ML-LDA gives the (001) face of Al1 Gd1 Li2 O4 (I-42m) an E_surf of 1.25 J/m^2.